# Values estimated by a neural network (not simulated directly)

compound & symmetry & theory & bulk modulus B0 [GPa] \\
\hline
cubic Bi12O16(AsO4) & I23, No. 197 & ML-r²SCAN & 61 \\
orthorhombic Cs2Ca6NdYSb5Au3 & Cmmm, No. 65 & ML-r2SCAN+rVV10 & 33.7 \\